Predictions of a model fitted to DFT (not first-principles results)

When SiO2/HfO2 (amorphous, oxide dipole layer with Rb/V = 75/25) is calculated with ML-r²SCAN (remark: a learned potential made the glass; this method failed a lab check; the HfO2 is largely crystalline), the gate threshold voltage shift is -1.610 V.
When C34H32N2O4 (P-1) is calculated with ML-r²SCAN, the static dielectric constant is 4.03.
We ran an ML model of a dielectric-dependent hybrid with spin–orbit coupling on the PbZrxGe1−xO3 (x = 0.25)/KxNa1−xSbO3 (x = 0.5) heterojunction grown on LaAl0.75Sc0.25O3(001) (remark: this method failed a lab check) and found that its conduction band step from PbZr0.25Ge0.75O3 to K0.5Na0.5SbO3 is -1.95 eV.
When intermetallic Ta2NiRh2Ir3 (P-4m2) is calculated with ML-r²SCAN, the plasma frequency is 4.23 eV.
When hafnium protactinium manganese fluoride (HfPaMn2F12) (R-3) is calculated with ML-r2SCAN+U and HSE06, the static dielectric constant is 7.1.
We ran ML-GGA-PBEsol on silver silicide (Ag2Si) (Fm-3m) and found that its elastic shear modulus is 22.2 GPa.
We ran ML-r²SCAN on sodium lithium manganese selenide (NaLiMnSe2) (P3m1) and found that its elastic shear modulus is 19.5 GPa.
We ran ML-r2SCAN on a learned potential's paths on diffusion of interstitial sulfur in palladium aluminum sulfide (Pd5AlS) (P4/mmm) (path: the easiest) and found that its E_m is 1.31 eV.
We ran ML-HSE06 with spin–orbit coupling on the GaAs1−xPx (x = 0.5625)/InxGa1−xAs (x = 0.125) heterojunction grown on GaAs(001) (remark: this method failed a lab check) and found that its conduction band step from GaAs0.4375P0.5625 to In0.125Ga0.875As is -0.41 eV.
When melt-quenched amorphous Ga48Th15Se37 is calculated with ML-r2SCAN with HSE06's shift (remark: a learned potential made the glass; this method failed a lab check), the predicted band gap energy by the Tauc method is 1.54 eV.
When TiRe on Si(110), with segregated As is calculated with ML-r²SCAN, the areal energy density of the interface is 0.17 J m-2.
When yttrium rhodium phosphide (YRh3P2) (C2/m) is calculated with ML-r²SCAN, the ΔH_f is -1.15 eV atom⁻¹.